Learned estimates of DFT results for real and hypothetical materials (not calculations)

We ran an ML model of the study of a defect (r2SCAN, against HSE06's band edges) on Cu in an interstitial position (Cu_i) in Ga5Bi3O12 (space group Ia-3d, no. 230) (remark: further charges may be stable) and found that its defect formation energy E_f (EF at midgap, most favorable chemical potentials) is 2.97 eV. We ran an ML model of the study of a defect (r2SCAN, against HSE06's band edges) on a Co atom occupying an In lattice site (CoIn) in ordered In0.5Al0.5P (space group P-4m2, no. 115) (remark: further charges may be stable) and found that its defect formation energy E_f (EF at midgap, most favorable chemical potentials) is 1.47 eV. We ran ML-r2SCAN with HSE06 band edges on a Co atom occupying a Zn lattice site (CoZn) in Ba2Zn(H2P2O7)2·2H2O (space group P-1, no. 2) (under the most favorable growth conditions for the defect) (remark: further charges may be stable) and found that its defect formation energy at mid-gap is 0.13 eV. When a F atom occupying an O lattice site (FO) in Li2SO3 (space group P21/c, no. 14) (under the most favorable growth conditions for the defect) is calculated with ML-r2SCAN with HSE06 band edges (remark: further charges may be stable), the defect formation energy at mid-gap is 1.88 eV. When a N atom occupying an O lattice site (NO) in germanous oxide (space group Pca21, no. 29) (under the most favorable growth conditions for the defect) is calculated with ML-r2SCAN+rVV10 with HSE06 band edges (remark: further charges may be stable), the defect formation energy at mid-gap is 0.87 eV. We ran ML-r2SCAN with HSE06 band edges on a Pd atom occupying a Na lattice site (PdNa) in sodium monosulfide (space group Fm-3m, no. 225) (under the most favorable growth conditions for the defect) (remark: further charges may be stable) and found that its defect formation energy at mid-gap is 1.31 eV. We ran ML-r2SCAN with HSE06 band edges on Li in an interstitial position (Li_i) in cubic trimagnesium dinitride (under the most favorable growth conditions for the defect) (remark: further charges may be stable) and found that its defect formation energy at mid-gap is -0.35 eV. When Zn in an interstitial position (Zn_i) in ordered In0.5Al0.5Sb (space group Pmc21, no. 26) (under the most favorable growth conditions for the defect) is calculated with ML-r2SCAN+rVV10 with HSE06 band edges (remark: further charges may be stable), the defect formation energy at mid-gap is 1.83 eV.